Source of all values: a machine-learned model estimating the named method's output, not calculations or measurements. Some random noise has been added.

This section concerns the niobium–yttrium complex (Nb_Ge–Y_Ge) in Ge, whose binding energy E_b (energy released on pairing) for neutral defects in ML-estimated HSE06 is about 2.6 eV.
For the incremental interstitial binding energy of the defect in α-Ge made by adding hafnium at an interstitial site to the vacancy-dopant cluster Sb3V (remark: all defects neutral), ML-estimated HSE06 yields 2.20 eV.
For the (Ga_Si–F_Ge) defect complex in zinc-blende Si0.5Ge0.5 (ordered alloy), the binding energy (positive if they attract) (between neutral defects) expected from ML-estimated HSE06 is 1.7 eV.
Estimated E_bind (neutral defects, positive = bound) for Pd on Si's site next to interstitial Pd in zinc-blende SiGe (F-43m, an ordered alloy) (ML-estimated HSE06): about 1.8 eV.
Our ML-estimated HSE06 estimate of the incremental interstitial binding energy for the vacancy-dopant cluster Se2V in α-germanium after capturing zirconium at an interstitial site (remark: all defects neutral) is about 2.6 eV.
Method: ML-estimated HSE06; property: binding energy for neutral pair from neutral constituents (positive if bound); structure: Cu_Si–Pd_Si in elemental silicon-I; value: 1.04 eV.
Question: For a defect pair of a monovacancy and interstitial tungsten (Va<sub>Si</sub>–W<sub>i</sub>) in diamond cubic silicon (Fd-3m), what is the binding energy (positive if they attract) (between neutral defects) in ML-estimated HSE06? Answer: 2.8 eV.
For an O$_{Ge}$-Ni$_{Ge}$ pair in Ge, we find the ML-estimated HSE06 binding energy (positive if they attract) (between neutral defects) to be 1.33 eV.
ML-estimated HSE06 | a Ga dopant on a Si site complexed with a Re dopant on a Ge site (Ga<sub>Si</sub>–Re<sub>Ge</sub>) in zinc-blende Si<sub>0.5</sub>Ge<sub>0.5</sub> (an ordered alloy) | binding energy for neutral defects (positive = bound) | 0.26 eV
